Surrogate-model predictions

formula & theory & remark & interfacial work of separation [J/m2] \\
\hline
tetragonal BaMoO$_{4}$(112) grown on monoclinic ZnAs$_{2}$(100) & ML-predicted r2SCAN+rVV10 & - & 0.59 \\
hexagonal YB$_{2}$(11$\bar{2}$0) grown on orthorhombic ScGe$_{2}$(001) & ML-predicted r2SCAN+rVV10 & - & 2.36 \\
Au(111) bonded to C-terminated Ti$_{3}$AlC(111) (antiperovskite structure) & ML-predicted r2SCAN+rVV10 & this method has passed no lab check, and failed one on pairs that react & 2.55 \\
orthorhombic BaPd(010) grown on tetragonal LaCuOS(001) & ML-predicted r2SCAN+rVV10 & this method failed a lab check: work of separation & 1.68 \\
hexagonal CaIn$_{2}$P$_{2}$(0001) grown on hexagonal InN(0001)A & ML-predicted r2SCAN+rVV10 & - & 2.08 \\
Al(111) bonded to ReO$_{3}$(110) (rhenium trioxide structure) & ML-predicted r2SCAN+rVV10 & this method has passed no lab check, and failed one on pairs that react & 2.06 \\
hexagonal TiSe(10$\bar{1}$0) grown on orthorhombic Ni$_{3}$B(001) & ML-predicted r2SCAN+rVV10 & - & 2.78 \\
Nb(110) on NbB(010) (CrB structure) & ML-predicted r2SCAN+rVV10 & this method has passed no lab check, and failed one on pairs that react & 4.44 \\
cubic PdCu$_{3}$(100) grown on orthorhombic OsP$_{2}$(101) & ML-predicted r2SCAN+rVV10 & this method failed a lab check: work of separation & 3.03 \\
tetragonal NbP(001) grown on cubic NdPdBi(110) & ML-predicted r2SCAN+rVV10 & this method failed a lab check: work of separation & 2.77 \\
hexagonal Mo$_{2}$GaC(0001) grown on cubic LaRh$_{2}$(100) & ML-predicted r2SCAN+rVV10 & - & 4.03 \\
trigonal ZrS$_{2}$(0001) grown on tetragonal PtS(110) & ML-predicted r2SCAN+rVV10 & - & 0.61 \\
I4/mmm WSi2(110) on Pm-3m ScPt3(110) & ML-predicted r2SCAN+rVV10 & - & 4.66 \\
hexagonal Nb$_{4}$AlC$_{3}$(0001) grown on orthorhombic CuTe(001) & ML-predicted r2SCAN+rVV10 & - & 2.01 \\
tetragonal Hf$_{2}$Si(211) grown on hexagonal Zn(0001) & ML-predicted r2SCAN+rVV10 & - & 2.55 \\
cubic Pt(111) grown on rhombohedral InF$_{3}$(0001) & ML-predicted r2SCAN+rVV10 & this method failed a lab check: work of separation & 0.67 \\
orthorhombic Mo$_{2}$C(101) grown on trigonal MgAl$_{2}$C$_{2}$(0001) & ML-predicted r2SCAN+rVV10 & this method failed a lab check: work of separation & 2.67 \\
4H SiC(11$\bar{2}$0) grown on monoclinic InTaO$_{4}$(010) & ML-predicted r2SCAN+rVV10 & - & 3.24 \\
hexagonal SrPd$_{5}$(0001) grown on hexagonal PbI$_{2}$(0001) & ML-predicted r2SCAN+rVV10 & this method failed a lab check: work of separation & 0.79 \\
cubic Ca(100) grown on tetragonal Mo$_{2}$N(001) & ML-predicted r2SCAN+rVV10 & - & 1.86 \\
hexagonal WC(10$\bar{1}$0) grown on hexagonal Lu(0001) & ML-predicted r2SCAN+rVV10 & - & 4.6 \\
orthorhombic CuTe(001) grown on hexagonal Tc(0001) & ML-predicted r2SCAN+rVV10 & - & 1.76 \\
orthorhombic TaNi$_{3}$(100) grown on cubic CdSe(111)A & ML-predicted r2SCAN+rVV10 & this method failed a lab check: work of separation & 1.57 \\
Pm-3m Cu3Au(100) on I-42d AgInSe2(101) & ML-predicted r2SCAN+rVV10 & this method failed a lab check: work of separation & 1.63 \\